A fitted model's guesses for real and hypothetical materials (not simulated directly):

## Na4H8N2O6U (space group C2/c)
ML-r²SCAN+rVV10 results
predicted least direct gap with spin-orbit coupling: 2.6 eV

## BaTi3Nb4O17 (space group Cmcm)
ML-r2SCAN results
predicted least direct gap with spin-orbit coupling: 2.7 eV

## CsKCoSn2As (space group P-1)
ML-r²SCAN+rVV10 results
predicted least direct gap with spin-orbit coupling: 0.6 eV

## SnSrSe (space group P21/c)
ML-HSE06 results
predicted least direct gap with spin-orbit coupling: 0.6 eV